* NiMnO₂(OH) in #36: ML-r2SCAN+U and HSE06 reflectance in the transparent region below the gap 0.129
* Al₄Bi₂O in #139: ML-r²SCAN elastic constant C44 19.5 GPa
* EuGe₄P₃ in #123: ML-r²SCAN current spin polarisation P -15 %
* Cu₃O₂S₂ in #12: ML-r²SCAN real relative permittivity (n² − k²) at 633 nm 3.0